Neural-network predictions

When FrAu3Se2 (space group P-3m1) is calculated with ML-r2SCAN and r2SCAN+rVV10, the ε_inf is 5.88.
When lithium yttrium molybdate (LiYMo2O8) (space group Cc, #9) is calculated with ML-r2SCAN, the ε_inf is 3.96.
We ran ML-r2SCAN on Rb2LiRhH6 (space group P-3m1, #164) and found that its high-frequency dielectric constant ε∞ (r2SCAN) is 2.86.
When La2Po2O7 (space group Fd-3m, #227) is calculated with ML-r2SCAN, the ε_inf is 5.92.
When Si3As2Se3 (space group Cmc21) is calculated with ML-r2SCAN and r2SCAN+rVV10, the ε_inf is 7.36.
We ran ML-r2SCAN on lanthanum indate (LaInO3) (space group Pnma, #62) and found that its ε_inf is 4.51.
We ran ML-r2SCAN on KAc2TaO6 (space group C2/m, #12) and found that its high-frequency dielectric constant ε∞ (r2SCAN) is 3.77.
We ran ML-r2SCAN+U and HSE06 on YNi(TeO4)(OH)3 (space group Pnma, #62) and found that its ε_inf is 3.30.